Estimates for ideal, clean interfaces

According to ML-r2SCAN+rVV10, P21/m MoTe2(001) on R-3m TlBiS2(0001) (remark: this method failed a lab check: work of separation) has a work of interfacial separation of 0.25 J m⁻².

According to ML-r2SCAN+rVV10, MgCu2-type YNi₂(110) grown on delafossite PtCoO₂(0001) has a work of interfacial separation of 5.74 J m⁻².

At the ML-r2SCAN+rVV10 level, Fm-3m Rb2PbCl6(110) on Fd-3m MgSc2S4(110) shows a work of interfacial separation of 0.69 J m⁻².

According to ML-r2SCAN+rVV10, tetragonal CoSn₂(110) grown on cubic Laves phase LuIr₂(111) has a work of interfacial separation of 3.3 J m⁻².

At the ML-r2SCAN+rVV10 level, Im-3m V(100) on Fd-3m PrPt2(111) shows a work of interfacial separation of 3.54 J m⁻².

At the ML-r2SCAN+rVV10 level, cubic ScPd₃(100) grown on B1 MgO(100) (remark: this method failed a lab check: work of separation) shows a work of interfacial separation of 0.94 J m⁻².

According to ML-r2SCAN+rVV10, cubic Ir(100) grown on orthorhombic IrGe(001) has a work of interfacial separation of 4.12 J m⁻².

According to ML-r2SCAN+rVV10, cubic Nb₃Ge(111) grown on zircon-type YVO₄(100) (remark: this method failed a lab check: work of separation) has a work of interfacial separation of 1.82 J m⁻².

According to ML-r2SCAN+rVV10, P63/mmc Na3Sb(10-10) on R3m Sb2TeSe2(0001) has a work of interfacial separation of 0.32 J m⁻².

At the ML-r2SCAN+rVV10 level, Zn(0001) on LiF(110) (rock salt structure) (remark: this method failed a lab check: a work of adhesion's change between two substrates) shows a work of separation (WoS) of 0.45 J m⁻².

According to ML-r2SCAN+rVV10, orthorhombic CoB(110) grown on orthorhombic LaRh(010) has a work of interfacial separation of 3.16 J m⁻².

According to ML-r2SCAN+rVV10, Fm-3m PbSe(110) on R3c BiAlO3(11-20) has a work of interfacial separation of 0.73 J m⁻².